Please note that all values here are machine-learned estimates of the indicated method's results, not actual calculations or measurements. Some random noise has been added.

Using estimated r2SCAN+rVV10, we find that the relaxed work of separation (impurity left on the energetically preferred surface) for an overlayer of W(110) on quartz-type SiO2(0001) with 3.6e14 atoms/cm² of Cr at the buried interface (remark: this method failed a lab check: a work of adhesion's change between two substrates) is 0.5 J/m².
If estimated r2SCAN is used for W(110) deposited over Cr at a coverage of 0.18 ML on SiO2(0001) (quartz structure) (remark: not checked against measurements), the resulting work of separation after relaxation is 0.2 J/m².
Estimated r2SCAN+rVV10 predicts the relaxed work of adhesion for NiAl(110) in contact with MgF2(110) (rutile structure) across an interface containing Zr at 7.6 atoms per nm² (remark: this method failed a lab check: a work of adhesion's change between two substrates) to be 1.11 J/m².
In the estimated r2SCAN description of Ta(110) in contact with rhombohedral trifluoride-type AlF3(01-12) across an interface containing S at a coverage of 1/3 ML (remark: not checked against measurements), the relaxed adhesion energy (work per area to split the interface, minimized over which surface keeps the impurity) is about 0.60 J/m2.
We report the estimated r2SCAN relaxed separation work for an overlayer of Sn(100) on MoB(110) (α-MoB structure) with 0.50 ML of Cl at the buried interface (remark: not checked against measurements) as 0.3 J/m2.
Based on estimated r2SCAN+rVV10, the work of separation (relaxed, with the impurity staying on whichever surface gives the lower energy) for Rh(001) bonded to O-ended PdCoO2(0001) (delafossite structure) with B at a coverage of 0.18 ML in between (remark: this method has passed no lab check, and failed one on pairs that react) is estimated at 2.9 J/m².
What does estimated r2SCAN+rVV10 give for the work of adhesion (energy per area to part the interface into relaxed surfaces, leaving the impurity where the energy is lower) of the Au(111)/rock salt-type VC(001) interface after the addition of 1.4e15 H atoms per square centimetre (remark: this method has passed no lab check, and failed one on pairs that react)? 0.7 J/m2.
Evaluating the impurity-modified work of separation for rutile-type TiO2(110) coated with Ru(0001), with a sheet density of 1.3e15 C atoms per cm² at the boundary (remark: not checked against measurements) with estimated r2SCAN gives 1.01 J/m².
Based on estimated r2SCAN, the interfacial work of separation (both surfaces relaxed, impurity retained by the one that binds it more strongly) for Cr(110) on TaN-ended TaN(11-21) (ε-TaN structure) with F at an areal density of 2.9 nm^-2 where the two meet (remark: not checked against measurements) is estimated at about 2.6 J/m².
As for the CoAl(110)/V-ended VB2(0001) (aluminium diboride structure) interface with C at 0.12 monolayer coverage (remark: not checked against measurements), the impurity-modified work of separation with estimated r2SCAN comes out at 4.51 J/m².
The estimated r2SCAN value of the work of separation (relaxed, with the impurity staying on whichever surface gives the lower energy) for a layer of Os(0001) on a substrate of YF3(001) (β-YF3 structure) with O at a dose of 9.2e14 cm^-2 sandwiched between them (remark: not checked against measurements) is 0.3 J/m².
For a layer of In(101) on a substrate of rock salt-type LiF(001) with F at a dose of 3.6e14 cm^-2 sandwiched between them (remark: not checked against measurements), we find the estimated r2SCAN impurity-modified work of separation to be 0.2 J/m2.
